Learned estimates of DFT results for materials that may not exist (not calculations):

At the ML-r²SCAN+rVV10 level, Ge16H8Cl3Cu2N4S4Se4 (P-1, No. 2) shows a Poisson ratio of 0.272.
At the ML-r²SCAN+rVV10 level, SrBaSb (I4/mmm, No. 139) shows a Poisson ratio of 0.218.
According to ML-r²SCAN+rVV10, ScCu4Se4 (I-42m, No. 121) has a Poisson ratio of 0.328.
At the ML-DFT (r2SCAN) level, SnCoLa3 (Pm-3m, No. 221) shows a Poisson ratio of 0.277.
According to ML-DFT (r2SCAN), Ti6Sn2O (Fm-3m) has a Poisson ratio of 0.366.
At the ML-DFT (r2SCAN) level, Cs3K(SeO3)2 (P-3m1) shows a Poisson ratio of 0.288.
At the ML-DFT (r2SCAN) level, IrTiEr (P4/nmm, No. 129) shows a Poisson ratio of 0.410.
At the ML-DFT (r2SCAN) level, Ga2Cu2P (P-3m1, No. 164) shows a Poisson ratio of 0.352.
At the ML-DFT (r2SCAN) level, Au3Ru8Nb2Mg3 (R3m, No. 160) shows a Poisson ratio of 0.321.
According to ML-DFT (r2SCAN), Pt9In2Sb (P4/mmm, No. 123) has a Poisson ratio of 0.365.
At the ML-DFT (r2SCAN) level, Ir5Si (Cmmm, No. 65) shows a Poisson ratio of 0.298.
At the ML-DFT (r2SCAN) level, AlHfY2N (P4/mmm, No. 123) shows a Poisson ratio of 0.217.